LaCuO$_{2}$ [R-3m, No. 166], magnesium-on-copper substitution; ML-r2SCAN with HSE06 band edges (remark: further charges may be stable); transition level above valence band (+1/0): 2.63 eV
Ag$_{2}$In$_{2}$TeS$_{3}$ [C2, No. 5], aluminum-on-indium substitution; ML-r2SCAN+rVV10 with HSE06 band edges (remark: further charges may be stable); transition level above valence band (+1/0): 0.01 eV
TiVCo$_{2}$SnBi [P-4m2, No. 115], interstitial cobalt; ML-r2SCAN with HSE06 band edges (remark: further charges may be stable); transition level above valence band (+1/0): 0.82 eV
CaMgB$_{14}$ [Imma, No. 74], interstitial hydrogen atom; ML-r2SCAN with HSE06 band edges (remark: further charges may be stable); transition level above valence band (+1/0): 1.77 eV
boron arsenide [F-43m, No. 216], interstitial hydrogen atom; ML-r2SCAN with HSE06 band edges (remark: further charges may be stable); transition level above valence band (+1/0): 0.72 eV
Ba$_{3}$Al$_{2}$P$_{4}$ [C2/c, No. 15], phosphorus monovacancy; ML-r2SCAN with HSE06 band edges (remark: further charges may be stable); transition level above valence band (+1/0): 1.49 eV
BaFeSn [F-43m, No. 216], antimony-on-tin substitution; ML-HSE06 hybrid DFT (remark: further charges may be stable); transition level above valence band (+1/0): 0.70 eV
magnesium gallate [Imma, No. 74], aluminum-on-magnesium substitution; ML-HSE06 hybrid DFT (remark: further charges may be stable); transition level above valence band (+1/0): 4.56 eV